According to ML-DFT-PBEsol, HfC in Fm-3m has an intrinsic resistivity at 300 K of 12.7 μΩ-cm.
At the ML-DFT (r2SCAN) level, an amorphous SiO₂/HfO₂ stack with an oxide layer whose cations are 75% molybdenum and 25% magnesium (remark: a learned potential made the glass; this method failed a lab check; the HfO2 is largely crystalline) shows a gate threshold voltage shift of -0.246 V.
At the ML-DFT (r2SCAN) level, melt-quenched amorphous Nb₀.₃₈Y₀.₂₆Hf₀.₂₇Al₀.₀₉O₂.₀₁₅ (remark: a learned potential made the glass) shows a dielectric constant κ (static) of 19.8.
At the ML-r2SCAN+U+rVV10 level, CsK2MnCl5 in I4/mcm shows an effective mass of electrons of 5.4 m_0.
At the ML-r2SCAN+rVV10 level, a neutral Te vacancy in Sr9P2Te6 in P-4m2 (Te-rich) shows a formation energy E_f of 4.43 eV.
According to ML-DFT (r2SCAN), the (100) surface of MnIr2O6 in P42/mnm has an E_surf of 1.79 J/m2.
At the ML-r2SCAN on a learned potential's paths level, Ca migration by the interstitial mechanism in Ca2Pt2Ga in C2/c (path: the easiest) shows a migration barrier Em of 0.29 eV.
At the ML-r2SCAN+D3 level, melt-quenched amorphous As₀.₆O₀.₄ (remark: a learned potential made the glass) shows an estimated bandgap without tail states of 1.97 eV.
At the ML-r2SCAN+rVV10 with HSE06 band edges level, Fm-3m PbSe(110) on I-42m Cu2CdGeSe4(001) shows a valence band offset Ev(PbSe) − Ev(Cu₂CdGeSe₄) of 0.13 eV.
At the ML model of a dielectric-dependent hybrid with spin–orbit coupling level, the YInO₃/BiScO₃ heterojunction, coherently strained to (001)-oriented SrTiO₃ (remark: this method failed a lab check) shows a valence band offset Ev(YInO₃) − Ev(BiScO₃) of -0.72 eV.
At the ML-DFT (r2SCAN) level, the (201) surface of Cr8CuAg3Te16 in P2/m shows a work function φ of 5.07 eV.
At the ML-r2SCAN+rVV10 level, the (111) surface of TiMnOsPd in F-43m, cubic shows a work function φ of 4.14 eV.
At the ML-DFT (r2SCAN) level, Zr₄SnPd in Cmmm, orthorhombic shows a free-carrier plasma frequency of 3.56 eV.
According to ML-r2SCAN+rVV10, melt-quenched amorphous H₆N₈Zr₈₆ (mass density 2.334 g cm⁻³) (remark: a learned potential made the glass) has a formation energy per atom (E_form) of -0.20 eV per atom.
At the ML-r2SCAN+rVV10 level, melt-quenched amorphous Cr₁₅H₂La₅₈N₂₅ (mass density 2.279 g cm⁻³) (remark: a learned potential made the glass) shows a formation energy per atom (E_form) of -0.56 eV per atom.
At the ML-DFT (r2SCAN) level, Zr₂TaCo₂ in R-3, rhombohedral shows a free-carrier plasma frequency of 2.33 eV.
At the ML-r2SCAN+rVV10 with HSE06 band edges level, cubic SrTiO₃(100) contacted by cubic ScAl₃(110) (remark: this method failed a lab check) shows an n-type Schottky barrier height of 0.20 eV.
According to ML-DFT (r2SCAN), MgSc₄S₈ in F-43m, cubic has a bulk modulus B0 of 57 GPa.
At the ML-r2SCAN+D3 level, amorphous As26Sb18Te47Se9 (remark: a learned potential made the glass) shows a formation energy per atom (ΔEf) of 0.05 eV per atom.
At the ML-HSE06 with spin–orbit coupling level, the ZnO/InAlN (In fraction 0.1875) heterojunction, coherently strained to (0001)-oriented GaN (remark: this method failed a lab check) shows a valence band offset Ev(ZnO) − Ev(In₀.₁₈₇₅Al₀.₈₁₂₅N) of 0.39 eV.
According to ML-r2SCAN+rVV10 with HSE06 band edges, cubic PbS(100) contacted by cubic LaH₂(111) (remark: this method failed a lab check) has an n-type Schottky barrier height of -0.52 eV.
At the ML-r2SCAN+rVV10 with HSE06 band edges level, a tetragonal SnF₄(001)/rhombohedral MgTiO₃(10-14) junction shows a valence band offset Ev(SnF₄) − Ev(MgTiO₃) of -3.12 eV.
According to ML-DFT (r2SCAN), Ag₂LiGaP₂ in P-1, triclinic (remark: without LO-TO splitting) has an ω_max(Γ) of 380 cm^-1.
At the ML-DFT (r2SCAN) level, a neutral N vacancy (V_N) in Y₂(CN₂)NBr in Cmmm, orthorhombic (N-rich conditions) shows a formation energy E_f of 3.18 eV.